Surrogate-model predictions for real and hypothetical materials

Within ML-DFT (r2SCAN), Sc2Co2Si4IrRu in Cmcm is found to have a R(550 nm) of 45 %.

Ag4AuGa in Amm2 was studied in ML-DFT (r2SCAN), where its R(550 nm) equals 80 %.